# Output of a DFT surrogate for real and hypothetical materials

Calculations on a native P interstitial in Ba₃LaInP₄ (R3m) with ML-r2SCAN+rVV10 with HSE06 band edges (remark: further charges may be stable) yield a (-/0) thermodynamic transition level above the valence band edge of 0.61 eV.
Calculations on P63/mmc Ti(0001) on P-4m2 AlInP2(100) [zincblende (110)] with ML-r2SCAN+rVV10 with HSE06 band edges (remark: this method failed a lab check) yield an n-type barrier height of 0.82 eV.
With ML-r2SCAN+rVV10, we obtain for Ba₄AgTa₃O₁₂ (Im3̄m) a formation energy per atom of -3.10 eV/atom.
With ML-r2SCAN+rVV10, we obtain for Mn4NbV3F24 (P1) an incompressibility of 32.2 GPa.
With ML-r2SCAN with hybrid band edges, we obtain for amorphous Sc0.7Zr0.3O1.65 on GaN (remark: a learned potential made the glass; this method failed a lab check) an electron injection barrier of 1.60 eV.
With ML-r2SCAN+rVV10, we obtain for Pnma MoO3(100) on I-42d SiO2(001) (remark: this method failed a lab check) a separation work of 0.99 J/m^2.
With ML-r2SCAN, we obtain for amorphous Si70Al21La9 oxynitride with 26% N (remark: a learned potential made the glass) a per-atom formation energy of -2.48 eV/atom.
With ML-r2SCAN+rVV10, we obtain for C₁₄H₁₈I₂O₅Zn (C2/c) an incompressibility of 12.4 GPa.